A machine-learned model estimated all of the following values to approximate the stated functional; they are not calculations or measurements. Some random noise has been added.

Based on ML-predicted r²SCAN+rVV10, the work of separation (relaxed separated slabs minus the joined interface, per unit area, with the impurity on its preferred side) for zinc(0001) on rutile-structured titanium dioxide (110) with 3.9 atoms/nm² of silicon trapped beneath the film (remark: this method failed a lab check: a work of adhesion's change between two substrates) is estimated at 0.9 J m-2.
In the ML-predicted HSE06 hybrid DFT description of the Cᵢ-Fᵢ associate in germanium, the binding energy (positive means attraction) for neutral defects is 1.6 eV.
The work of adhesion (energy per area to part the interface into relaxed surfaces, leaving the impurity where the energy is lower) that ML-predicted r²SCAN+rVV10 assigns to the interface between bismuth(0001) and Al-terminated vanadium aluminum carbide (0001) containing fluorine at an areal density of 7.8 nm^-2 (remark: this method has passed no lab check, and failed one on pairs that react) is about 0.54 J m-2.
The binding energy E$_b$ for neutral pair from neutral constituents (positive if bound) that ML-predicted HSE06 hybrid DFT assigns to the (C$_\text{O}$–Mo$_\text{i}$) defect complex in monoclinic hafnium(IV) oxide (P2$_1$/c, #14) is about 6.1 eV.
